Values estimated by a neural network (not simulated directly).

[ML-DFT-r2SCAN] Pb2ZrMn2O8 [R-3m]: elastic tensor component C13 = 63 GPa
[ML-r2SCAN+rVV10] Tl2CS3 [C2/c]: elastic tensor component C13 = 17 GPa
[ML-DFT-r2SCAN] RhPt3Pd2Mg2 [P-6m2]: elastic tensor component C13 = 122 GPa
[ML-DFT-r2SCAN] Zn5IrPt4 [P4/mmm]: elastic tensor component C13 = 181 GPa
[ML-DFT-r2SCAN] Co4Zr12As13 [P-3m1]: elastic tensor component C13 = 76 GPa
[ML-DFT-r2SCAN] Ru4MnV3 [C2/c]: elastic tensor component C13 = 169 GPa
[ML-DFT-r2SCAN] Mg10Ti5Zn3B2Rh20 [Pmm2]: elastic tensor component C13 = 114 GPa
[ML-r2SCAN+U] NiBa2Te4O10Br2 [P-1]: elastic tensor component C13 = 24 GPa